Neural-network predictions for possibly hypothetical materials.

With ML-HSE06 + spin-orbit coupling, we obtain for In0.25Ga0.75As0.6875Sb0.3125/InxAl1−xP (x = 0.6875) (substrate: InP(001)) (remark: this method failed a lab check) a hole barrier from the first layer into the second of 0.8 eV.

With ML-HSE06 + spin-orbit coupling, we obtain for AlxIn1−xP (x = 0.625)/AlxGa1−xAs (x = 0.5) (substrate: Al0.3125Ga0.6875P(001)) (remark: this method failed a lab check) a hole barrier from the first layer into the second of -0.6 eV.

With ML-HSE06 + spin-orbit coupling, we obtain for In0.25Ga0.75N/In0.0625Ga0.9375N on GaN(0001) (remark: this method failed a lab check) a hole barrier from the first layer into the second of 0.2 eV.

With ML-HSE06 + spin-orbit coupling, we obtain for In0.5625Al0.4375As0.75P0.25/In0.375Al0.625As on InP(110) (remark: this method failed a lab check) a hole barrier from the first layer into the second of 0.0 eV.

Calculations on AlxGa1−xAs (x = 0.5)/Al0.3125Ga0.6875P0.625Sb0.375 (substrate: Zn0.5625Cd0.4375S(001)) with ML-HSE06 + spin-orbit coupling (remark: this method failed a lab check) yield a hole barrier from the first layer into the second of -0.5 eV.

With ML-HSE06 + spin-orbit coupling, we obtain for InxAl1−xP (x = 0.125)/In0.3125Al0.3125Ga0.375As (substrate: In0.3125Ga0.6875As(001)) (remark: this method failed a lab check) a hole barrier from the first layer into the second of -0.5 eV.

With ML-HSE06 + spin-orbit coupling, we obtain for In0.5625Ga0.4375As/In0.4375Al0.5625As0.5P0.5 on GaSb(110) (remark: this method failed a lab check) a hole barrier from the first layer into the second of 0.3 eV.

With ML-HSE06 + spin-orbit coupling, we obtain for Si1−xGex (x = 0.75)/Si1−xGex (x = 0.6875) (substrate: Ge(110)) (remark: this method failed a lab check) a hole barrier from the first layer into the second of 0.0 eV.

With ML-HSE06 + spin-orbit coupling, we obtain for In0.375Al0.4375Ga0.1875N/GaN (substrate: GaN(10−10)) (remark: this method failed a lab check) a hole barrier from the first layer into the second of 0.1 eV.

With ML-HSE06 + spin-orbit coupling, we obtain for InxGa1−xAs (x = 0.5)/InxGa1−xAs (x = 0.125) (substrate: GaAs(001)) (remark: this method failed a lab check) a hole barrier from the first layer into the second of 0.1 eV.

Calculations on ZnxCd1−xSe (x = 0.625)/InAs1−xSbx (x = 0.1875) (substrate: AlAs0.25Sb0.75(110)) with ML-HSE06 + spin-orbit coupling (remark: this method failed a lab check) yield a hole barrier from the first layer into the second of -1.1 eV.

With ML-HSE06 + spin-orbit coupling, we obtain for GaAs/Al0.5Ga0.5As0.625Sb0.375 (substrate: InAs(001)) (remark: this method failed a lab check) a hole barrier from the first layer into the second of 0.1 eV.